The (711) facet of Cr$_2$Li$_2$MnS$_6$ (space group C2/m, No. 12) (from the bulk band edges) was studied in ML-r2SCAN, where its ionization potential equals 5.84 eV.

Within an ML model of a dielectric-dependent hybrid + spin-orbit coupling, the interface of SrHf$_x$Ti$_{1-x}$O$_3$ (x = 0.75) with Ba$_x$Pb$_{1-x}$TiO$_3$ (x = 0.5) grown on PbHfO$_3$(001) (remark: this method failed a lab check) is found to have a hole barrier from the first layer into the second of -0.99 eV.